Estimates, from a fitted model

Columns: ML-estimated band gap [eV]; ML-estimated melting temperature [K]; ML-estimated modulus of compression [GPa]
CuYb(TaS3)2, 0.81, 1500, 78
P2PtO6, 3.11, 910, 34
PrIn3Te6, 0.63, 1100, 33
BaBiO2Br, 3.48, 1300, 40
cesium rubidium aluminum selenide Cs0.95Rb0.05AlSe2, 3.58, 1100, 16
lanthanum aluminum arsenide La0.56Al0.44As, 0.74, 1700, 72
Bi1.13Sb0.87Se2.73S0.27, 0.84, 910, 36
CoSi3P2.76N0.24, 1.37, 1400, 120
Tl2Hg3Te0.15Se3.85, 1.45, 790, 25
TmCrTe3 (space group Pnma), 0.10, 1400, 49
Mn0.83Co0.17GeN2 (space group Pna21), 2.45, 1600, 170
Ca-Lu-Bi compound Ca2.9Lu1.1Bi3, 0.25, 1600, 42
lutetium gallium iron sulfide Lu5Ga0.3Fe0.7S9, 1.74, 1700, 77
Al1.02In1.96Ga1.0098B0.0102P4, 2.20, 1400, 78
SrAs2C2O2, 2.90, 930, 31
Rb2Zn3S4, 3.82, 1300, 34
terbium holmium oxide Tb1.97Ho0.03O3 (space group Ia-3), 4.66, 2600, 150
Yb0.99Ba0.01Cl3, 4.07, 1000, 23
Tl2Zn3Te4, 1.39, 1000, 27
Ba0.85Cu0.15FeBO3F2, 2.60, 1200, 71
samarium yttrium niobium oxide Sm0.99Y0.01NbO4, 4.85, 2000, 160
lutetium thulium vanadium oxide Lu0.9Tm0.1VO4, 3.73, 2000, 140
K3Cr2P3S11.4Eu0.6, 1.54, 1100, 22
RbHo0.06Tb0.94GeSe4, 2.15, 1200, 23